Estimated by a model fitted to DFT

1. monoclinic HfO2 in P21/c, S_O-Ni_i pair: ML-estimated HSE06 fixed-charge binding energy for S_O(0) + Ni_i(0) → S_O–Ni_i(0) 0.65 eV
2. zinc-blende GaAs, Ca substituting for Ga immediately neighbouring Cl substituting for As: ML-predicted HSE06 complex binding energy, Ca_Ga(-1) + Cl_As(0) → Ca_Ga–Cl_As(-1) 0.79 eV
3. 2H-MoS2 in P63/mmc, substitutional Sn on the Mo site in the first coordination shell of an extra K atom between lattice sites: surrogate HSE06 binding energy for all-neutral constituents 1.72 eV
4. Sc2O3, +2 state of mobile interstitial S, bixbyite: estimated r2SCAN long-range migration barrier 1.86 eV
5. zinc-blende InP, nearest-neighbour configuration of Si at a site normally held by P and substitutional La on the In site: surrogate HSE06 binding energy with the Fermi level at mid-gap -0.11 eV
6. InGaZnO4 in P2/m, P_Ga-Si_Ga pair, an ordered alloy: ML-predicted HSE06 (remark: shallow levels aren't counted) (+3/+1) level measured from the valence band maximum 2.58 eV
7. rutile GeO2, complex of substitutional Ta on the Ge sublattice and Ta at a Ge site: ML-estimated HSE06 (remark: shallow levels aren't counted) +2/0 transition level relative to the CBM (downward) 0.1 eV
8. ZnTe in F-43m, vacancy-mediated O diffusion, zinc-blende, on Te's site, paired with a vacancy of Te, charge +2: estimated HSE06 migration barrier 1.52 eV
9. 2H-AlN, nearest-neighbour configuration of As occupying one N site and the B_Al substitutional defect: surrogate HSE06 (remark: shallow levels aren't counted) location of ε(+4/+3) above the valence band edge 0.28 eV
10. bulk hexagonal BN, Li substituting for B adjacent to one Be atom in place of a host B atom: ML-predicted HSE06 (remark: shallow levels aren't counted) -2/-3 thermodynamic level (from VBM) 4.17 eV
11. β-Ga2O3, C on O moving with a neighbouring V_O in the +2 charge state: ML-predicted r2SCAN rate-limiting migration barrier 2.35 eV
12. α-quartz SiO2, Si vacancy beside a B_Si substitution: ML-estimated HSE06 (remark: shallow levels aren't counted) transition level above valence band (0/-1) 2.63 eV
13. bulk 2H-WS2, complex of In on the W site and a S interstitial: ML-predicted HSE06 neutral binding energy 0.37 eV
14. θ-Al2O3, W occupying one Al site as a nearest neighbour of interstitial K: ML-estimated HSE06 (remark: shallow levels aren't counted) E(+2/+1) − E_VBM 3.84 eV
15. anatase TiO2, nearest-neighbor pair of a Sr_Ti substitution and Mo on the Ti site: surrogate HSE06 (remark: shallow levels aren't counted) position of the +3/+2 level above the VBM 0.65 eV
16. SiC in F-43m, substitutional La on the C sublattice diffusing with a C vacancy in the -1 charge state, 3C: ML-predicted HSE06 kinetic barrier to long-range diffusion 5.21 eV